These calculated values have been blurred a little, so none is exact.

Applied to B_Ge or B_Si at the Si₀.₅Ge₀.₅/Si(110) interface (0.6×10¹⁴ atoms/cm²) (remark: the alloy is an ordered stand-in), approximate r2SCAN gives the impurity energy at the interface relative to the Si interior as about -0.1 eV.
Here the conduction band offset Ec(film) − Ec(substrate) for R-3c Al6Ge5(11-20) on Fd-3m Si(111) is given by approximate r2SCAN+rVV10 with HSE06 band edges as 0.25 eV.
Our approximate dielectric-dependent hybrid + spin-orbit coupling estimate of the conduction band offset Ec(second layer) − Ec(first layer) for the β-In₀.₂₅Ga₁.₇₅O₃/β-Al₀.₂₅In₀.₅Ga₁.₂₅O₃ interface, pseudomorphic on β-Al₀.₂₅In₀.₅Ga₁.₂₅O₃(2̄01) is -0.04 eV.
If approximate HSE06 is used for migration of the Cl interstitial in zinc-blende boron nitride (singly negative) (remark: The final single points moved r2SCAN's barrier by +0.13 eV, so it depends on the k-points, or on which electronic state a run finds; At the highest saddle the closed shell isn't the lowest electronic state; If the spin changes on the way, to 2 unpaired electrons, the barrier in r2SCAN in the smaller cell could be as low as 2.69 eV), the resulting migration barrier in all three dimensions is about 2.90 eV.
With exchange and correlation described by approximate r2SCAN (VASP, relaxed, k points: 4, spin orbit: False), the segregation energy with respect to a bulk site for substitutional Sn on Si site 1 (3 Ti and 3 Si neighbors) in layer 1 of the a-Ti₀.₅₀Si₀.₅₀/Si interface (sample 7) is about -0.1 eV.
Evaluating the double acceptor level (-2/-1) above Ev for Al on Si's site next to a vacancy of N in β-Si3N4 (P63/m) with approximate PBE0 gives about 4.5 eV.
Within the approximate HSE06 approximation, the Eb (isolated defects minus complex) for neutral defects for a P dopant on a Si site complexed with a Ge dopant on a Si site in 4H-silicon carbide takes the value about 0.16 eV.
Next is a vertical CH/AlOCl heterostructure of monolayers (remark: this method failed a lab check: barrier for holes), where approximate r2SCAN+rVV10 with HSE06 band edges puts the valence band offset Ev(bottom layer) − Ev(top layer) at about -3.23 eV.
With the approximate r2SCAN+rVV10 with HSE06 band edges functional, the valence band offset Ev(bottom layer) − Ev(top layer) for a vertical SnSe/ZnPS₃ heterostructure of monolayers (remark: this method failed a lab check: barrier for holes) works out to about -1.9 eV.
Based on approximate r2SCAN+rVV10 with HSE06 band edges, the conduction band offset Ec(film) − Ec(substrate) for monoclinic ZnSiO₃(110) deposited on cubic ZrO₂(111) is estimated at -0.76 eV.
At the approximate r2SCAN+rVV10 level, the unrelaxed separation energy per unit area for monolayer PtS2 on Ni(100) is about 1.95 J m⁻².
